Surrogate-model predictions for possibly hypothetical materials (not simulated directly).

osmium tetrafluoride (Fdd2); ML-r²SCAN; upper limit of the phonon spectrum 723 cm⁻¹
Lu₂BaO₄ (Fd3̄m); ML-r²SCAN; upper limit of the phonon spectrum 570 cm⁻¹
Ti₂MnCaO₆ (R3); ML-r²SCAN+U; upper limit of the phonon spectrum 731 cm⁻¹
Al₃PSe₃ (Cm); ML-r²SCAN+rVV10; upper limit of the phonon spectrum 494 cm⁻¹
Rh₁₂Co₅Ni (P1̄); ML-r²SCAN+U+rVV10; upper limit of the phonon spectrum 273 cm⁻¹
CaLaCuSbS2 (Cmcm); ML-r²SCAN; upper limit of the phonon spectrum 299 cm⁻¹
Zn3In2N4 (R3m); ML-r²SCAN; upper limit of the phonon spectrum 652 cm⁻¹
TiPbO4 (Ibam); ML-r²SCAN; upper limit of the phonon spectrum 770 cm⁻¹
DyBiSeO₆ (P3̄1c); ML-r²SCAN; upper limit of the phonon spectrum 706 cm⁻¹
AlDy₂Sb₃O₁₀ (P31m); ML-r²SCAN; upper limit of the phonon spectrum 805 cm⁻¹
PbYSr (Pnma); ML-r²SCAN; upper limit of the phonon spectrum 153 cm⁻¹
La3Al5O12 (Ia-3d); ML-r²SCAN; upper limit of the phonon spectrum 800 cm⁻¹
inverse spinel lithium tetrafluoronickelate(II) (P4₁22); ML-r²SCAN+U; upper limit of the phonon spectrum 595 cm⁻¹
WBLa2 (P63/mmc); ML-r²SCAN; upper limit of the phonon spectrum 551 cm⁻¹
InSiS₃ (P3̄1m); ML-r²SCAN+rVV10; upper limit of the phonon spectrum 585 cm⁻¹
YLi₆Sb₃ (R3̄m); ML-r²SCAN+rVV10; upper limit of the phonon spectrum 404 cm⁻¹
HfPbCl₆ (C2); ML-r²SCAN+rVV10; upper limit of the phonon spectrum 334 cm⁻¹
Ge₃Sb₈As₄Se₂₄ (Fddd); ML-r²SCAN+rVV10; upper limit of the phonon spectrum 277 cm⁻¹
Ru₂Lu₅O₁₂ (C2/m); ML-r²SCAN; upper limit of the phonon spectrum 771 cm⁻¹
YIn3Cl12 (R-3c); ML-r²SCAN; upper limit of the phonon spectrum 342 cm⁻¹
AlZnF₅ (P2₁2₁2₁); ML-r²SCAN; upper limit of the phonon spectrum 751 cm⁻¹
ordered Hf₀.₅Zr₀.₅O₂ (P2/c); ML-r²SCAN+U; upper limit of the phonon spectrum 784 cm⁻¹
Ni₂O₄F (Cc); ML-r²SCAN+U; upper limit of the phonon spectrum 1065 cm⁻¹
Ru₃W (Pm3̄m); ML-r²SCAN; upper limit of the phonon spectrum 236 cm⁻¹
W₂LaAgO₈ (C2/c); ML-r²SCAN; upper limit of the phonon spectrum 935 cm⁻¹
Mg6GeO8 (R3); ML-r²SCAN; upper limit of the phonon spectrum 726 cm⁻¹
LiTiAsO4 (Pnma); ML-r²SCAN+U; upper limit of the phonon spectrum 864 cm⁻¹
nickel perrhenate (P2₁3); ML-r²SCAN+U+rVV10; upper limit of the phonon spectrum 1088 cm⁻¹
MgTeSeO₇ (P2₁); ML-r²SCAN+U; upper limit of the phonon spectrum 953 cm⁻¹
aluminum niobate (P2₁/c); ML-r²SCAN; upper limit of the phonon spectrum 879 cm⁻¹
SrTi₄P₆O₂₄ (P1̄); ML-r²SCAN+U; upper limit of the phonon spectrum 1264 cm⁻¹
MgBa₂P₂ (Ibam); ML-r²SCAN+rVV10; upper limit of the phonon spectrum 346 cm⁻¹